These calculated values have been blurred a little, so none is exact.

Within the approximate DFT-HSE06 approximation, the (+3/+2) thermodynamic transition level below the conduction band edge for the P–vacancy complex (P_Si–V_Si) in zircon-type ZrSiO4 (remark: the host may rearrange around P_Si–v_Si(+3); P_Si–v_Si(+3) has rearranged away from the named sites; the host may rearrange around P_Si–v_Si(+2); P_Si–v_Si can rearrange into a lower defect; a lower state of P_Si–v_Si(+2) may be missing; a lower state of P_Si–v_Si(+3) may be missing) takes the value about 5.72 eV.
Applied to Cu on Ga's site next to Si on Ga's site in zinc-blende GaAs (F-43m), approximate DFT-HSE06 gives the (0/-1) thermodynamic transition level below the conduction band edge as about 1.12 eV.
Note that the approximate DFT-HSE06 (+2/0) thermodynamic transition level below the conduction band edge for the Ge–Si complex (Ge_Ga–Si_Ga) in monoclinic gallium sesquioxide (remark: at or just beyond a band edge in HSE06) is about -0.44 eV.
Our approximate DFT-HSE06 estimate of the (0/-2) thermodynamic transition level below the conduction band edge for the Zn–vacancy complex (Zn_Ga–V_In) in CuAu-type In0.5Ga0.5As (modeled as an ordered alloy) (remark: Zn_Ga–v_In(0) can rearrange into a lower defect; the host may rearrange around Zn_Ga–v_In(0); the host may rearrange around Zn_Ga–v_In(-2); at or just beyond a band edge in HSE06) is 0.20 eV.
Approximate DFT-HSE06 (-1/-2) thermodynamic transition level below the conduction band edge for Mg on Al's site next to Zn on Al's site in wurtzite AlN (P63mc): about 4.10 eV.
In the case of the Mg–N complex (Mg_Si–N_O) in quartz (silicon(IV) oxide) (P3221) (remark: Mg_Si–N_O can rearrange into a lower defect), the (+2/+1) thermodynamic transition level below the conduction band edge from approximate DFT-HSE06 is about 6.20 eV.
Within approximate DFT-HSE06, the (+1/0) thermodynamic transition level below the conduction band edge for C on Al's site next to Si on Al's site in α-Al2O3 (R-3c) comes to 3.2 eV.
The (0/-1) thermodynamic transition level below the conduction band edge obtained with approximate DFT-HSE06 for C on As's site next to Cu on Ga's site in zinc-blende GaAs (F-43m) (remark: C_As–Cu_Ga(0) may not be converged) is 1.0 eV.
With exchange and correlation described by approximate DFT-HSE06, the (+4/+2) thermodynamic transition level below the conduction band edge for the C–Sr complex (C_O–Sr_Zr) in m-zirconium(IV) oxide (remark: C_O–Sr_Zr(+4) is lower with its parts further apart; the host may rearrange around C_O–Sr_Zr(+4); C_O–Sr_Zr(+4) may not be converged) is about 2.10 eV.
For the Cl–Nb complex (Cl_O–Nb_Zr) in baddeleyite (zirconium(IV) oxide), approximate DFT-HSE06 gives the (0/-1) thermodynamic transition level below the conduction band edge as 0.20 eV.
Property: (+4/+2) thermodynamic transition level below the conduction band edge; system: C on N's site next to Cd on Ga's site in wurtzite GaN (P63mc) (remark: C_N–Cd_Ga(+4) may not be converged); approximate DFT-HSE06 value: 1.90 eV.
